Estimated by a model fitted to DFT

Formula & System & Theory & Remark & Result \\
\hline
corundum aluminum(III) oxide & Cu diffusing interstitially, charge state 0 & surrogate hybrid DFT (HSE06) & - & migration barrier 1.3 eV \\
4H-carborundum & pair made of interstitial N and interstitial Fe & ML-estimated hybrid DFT (HSE06) & shallow levels aren't counted & trap level E_t − E_v (0/-) 2.89 eV \\